Estimated by a model fitted to DFT

- alpha-Al2O3, nearest-neighbor pair of W on the Al site and N replacing an O atom: surrogate HSE06 (remark: shallow levels aren't counted) thermodynamic 0/-1 level above the valence band 6.08 eV
- m-zirconia, yttrium atom occupying a zirconium lattice site neighboring vanadium at an interstitial site: ML-estimated HSE06 (remark: shallow levels aren't counted) transition level above valence band (-1/-2) 5 eV
- monoclinic HfO2 [P21/c], Be on the Hf sublattice in the first coordination shell of an extra Co atom between lattice sites: ML-estimated HSE06 (remark: shallow levels aren't counted) -2/-3 ionization level above the VBM 5.54 eV